Rough figures, taken from calculations and perturbed at random

At the approximate HSE06 level, one W atom in place of a host Hf atom in the first coordination shell of Ca substituting for Hf in monoclinic HfO2 shows a E_C − ε(-1/-2) of 1.77 eV.